Machine-learning estimates, not calculations

YIr2(110) on top of DyH2(110) | ML-predicted r2SCAN+rVV10 | interfacial work of separation 3.05 J/m²
Pmmn Ag3Sn(021) on P42/mnm RuO2(100) | ML-predicted r2SCAN+rVV10 | interfacial work of separation 1.21 J/m²
YSi(111) on top of YPtSb(110) | ML-predicted r2SCAN+rVV10 (remark: this method failed a lab check: work of separation) | interfacial work of separation 1.85 J/m²
ZrAl3(101) on top of TmTl(100) | ML-predicted r2SCAN+rVV10 | interfacial work of separation 2.64 J/m²